Estimated by a model fitted to DFT

formula	functional	remark	work of separation [J/m²]
RbDyO₂(101̄4) deposited on K₂Se₃(100)	ML-estimated r2SCAN+rVV10	-	0.4
Fm-3m LiBr(110) on P-43m Cu3VS4(110)	ML-estimated r2SCAN+rVV10	-	0.7
TaB₂(101̄2) deposited on In₂Si₂O₇(010)	ML-estimated r2SCAN+rVV10	this method failed a lab check: work of separation	3
P6/mmm YGa2(10-11) on Fm-3m Pd(100)	ML-estimated r2SCAN+rVV10	-	4
interface between Sc(0001) and rutile-structured TiO₂(101)	ML-estimated r2SCAN+rVV10	this method failed a lab check: a work of adhesion's change between two substrates	3.6
ZrN(100) deposited on PdGa(110)	ML-estimated r2SCAN+rVV10	-	2.2
Nb(100) deposited on YCu₅(0001)	ML-estimated r2SCAN+rVV10	-	3.3
PtSe₂(0001) deposited on Ca₃BiN(110)	ML-estimated r2SCAN+rVV10	this method failed a lab check: work of separation	0.8
Pm-3m NbO(100) on P4/mbm V3B2(110)	ML-estimated r2SCAN+rVV10	-	4.9
TaSe₃(001) deposited on TbZn(110)	ML-estimated r2SCAN+rVV10	-	2.1
Pd₃Te₂(110) deposited on TiH₂(101)	ML-estimated r2SCAN+rVV10	-	1.7
YNi₂(110) deposited on Fe₃Al₂Si₄(010)	ML-estimated r2SCAN+rVV10	-	4.1
VH₂(111) deposited on NiTiO₃(0001)	ML-estimated r2SCAN+rVV10	this method failed a lab check: work of separation	1.9
Hf₃Te₂(001) deposited on AgInSe₂(101)	ML-estimated r2SCAN+rVV10	this method failed a lab check: work of separation	0.3
HfH₂(101) deposited on SrSiO₃(111̄)	ML-estimated r2SCAN+rVV10	this method failed a lab check: work of separation	0.8
CsHgF₃(110) deposited on InGaP₂(100) [zincblende (110)]	ML-estimated r2SCAN+rVV10	-	1.3
Zr₃Si(100) deposited on Sr₂ZnN₂(001)	ML-estimated r2SCAN+rVV10	this method failed a lab check: work of separation	2.4
Pm-3m SrTl(111) on Pm-3m HfIr3(111)	ML-estimated r2SCAN+rVV10	-	2.9
HfC(100) deposited on Pr(0001)	ML-estimated r2SCAN+rVV10	-	2.2
interface between Sr(111) and NbN(001)	ML-estimated r2SCAN+rVV10	this method has passed no lab check, and failed one on pairs that react	1.2
P42/mnm TiO2(100) on Fm-3m BaS(100)	ML-estimated r2SCAN+rVV10	-	0.6
C2/m AlNbO4(20-1) on I4/mmm SnF4(001)	ML-estimated r2SCAN+rVV10	-	0.2
P42/mmc PtS(112) on P42/mbc SeO2(100)	ML-estimated r2SCAN+rVV10	-	0.6
YGe(010) deposited on SrCaSi(001)	ML-estimated r2SCAN+rVV10	this method failed a lab check: work of separation	1.2